Learned estimates of DFT results for possibly hypothetical materials (not first-principles results):

| Crystal | Symmetry | Case | Functional | Remark | (+/0) donor level above the valence band [eV] |
|---|---|---|---|---|---|
| MgZnSnGeN4 | Pna2_1, No. 33 | phosphorus at the germanium position (PGe) | ML-DD-RSH-CAM | further charges may be stable | 3.03 |
| Mg2(SO4)S | Pna21 | As on O's site | ML-r²SCAN+rVV10 with HSE06 band edges | further charges may be stable | 1.72 |